Estimates, from a fitted model

At ambient conditions the ML-estimated coefficient of thermal expansion of the calcium technetium oxide Ca₂TcO₄ is 12.5 ppm/K.
As a reference point, Zn5Al2Sc2SbClO13 has an ML-estimated volume per atom of 12.40 Å³.
Moreover, the strontium erbium chloride Sr₂ErCl₇ has an ML-estimated enthalpy of formation ΔH_f of -2.7 eV atom⁻¹.
P3Pd2 is characterized by an ML-estimated room-temperature resistivity of 3400 μΩ cm.
It is well established that the ML-estimated heat conductivity of the scandium vanadium telluride ScVTe₄ is 3.67 W m⁻¹ K⁻¹.
% the strontium gadolinium indium oxide SrGd₂In₂O₇ [I4/mmm]: ML-estimated modulus of rigidity = 49.0 GPa
intermetallic ZnGaCo₂? ML-estimated polycrystalline bulk modulus is 190 GPa.